Provenance: each value below was estimated by a machine-learned model emulating the named method, and none was calculated or measured. Some random noise has been added.

The binding energy for neutral defects (energy cost of separating the pair) that ML-predicted DFT-HSE06 assigns to the V_Cd–Nb_i pair in zincblende cadmium telluride is 4.1 eV.
Evaluating the pairing energy (neutral defects, positive means attraction) for a defect pair of phosphorus incorporated on the aluminum sublattice and interstitial iron (P(Al)–Fe(i)) in zinc-blende AlAs with ML-predicted DFT-HSE06 gives 1.5 eV.
Density functional theory with ML-predicted DFT-HSE06 puts the binding energy of the complex for neutral pair from neutral constituents (isolated defects minus complex) for the (Ca(Zr)–Zrᵢ) defect complex in monoclinic ZrO₂ (P2₁/c, No. 14) at 6.7 eV.
At the ML-predicted DFT-HSE06 level, the complex binding energy (positive means attraction) for neutral defects for Sb on Al's site next to interstitial Ti in wurtzite AlN (P63mc) is -0.09 eV.
In this work, the binding energy (positive if they attract) (between neutral defects) for the (Pt<sub>Ge</sub> + Mn<sub>i</sub>) complex in α-quartz GeO<sub>2</sub> (P3<sub>1</sub>21) at the ML-predicted DFT-HSE06 level is about 6.5 eV.
Q: What is the ML-predicted DFT-HSE06 pairing energy (neutral pair from neutral constituents, > 0 is attractive) for interstitial Pd adjacent to a N vacancy in wurtzite GaN (P63mc)? A: 4.9 eV.
Modelling boron at the zinc position neighboring yttrium at the zinc position in zinc-blende ZnS (No. 216) with ML-predicted DFT-HSE06, one finds that the E_bind (> 0 is attractive) for neutral defects is 0.7 eV.
For a system consisting of vanadium on Si's site next to interstitial Cl in 4H-SiC (P63mc), the ML-predicted DFT-HSE06 binding energy (neutral defects, energy released on pairing) is 3.33 eV.
For F on O's site next to interstitial Na in wurtzite BeO (P63mc), we find the ML-predicted DFT-HSE06 complex binding energy for neutral pair from neutral constituents (energy released on pairing) to be 1.40 eV.
In the ML-predicted DFT-HSE06 description of the P$_{O}$-Nb$_{i}$ complex in alpha-quartz O$_{2}$Si, the binding energy (positive if they attract) (between neutral defects) is 5.39 eV.
The ML-predicted DFT-HSE06 association energy (positive means attraction) for neutral pair from neutral constituents for the Ti-Sr pair (Ti$_{\mathrm{i}}$–Sr$_{\mathrm{In}}$) in zinc-blende InP (F$\bar{4}$3m) is 1.9 eV.
The association energy (neutral defects, positive if bound) that ML-predicted DFT-HSE06 assigns to a pair made of an interstitial Ti atom and a substitutional Sr atom in diamond (carbon) is 7.2 eV.
For the Pd-Pd pair (Pd_{i}–Pd_{i}) in zinc-blende ZnS (F-43m), the Eb for neutral pair from neutral constituents (isolated defects minus complex) expected from ML-predicted DFT-HSE06 is 1.86 eV.
For the binding energy (positive if they attract) (between neutral defects) for C on N's site next to W on B's site in h-BN (P63/mmc), the ML-predicted DFT-HSE06 value is about 1.7 eV.
The ML-predicted DFT-HSE06 binding energy of the complex (neutral pair from neutral constituents, positive if bound) for Br on As's site next to H on As's site in CuAu-I ordered InGaAs2 (P-4m2, an ordered alloy) is 1.37 eV.
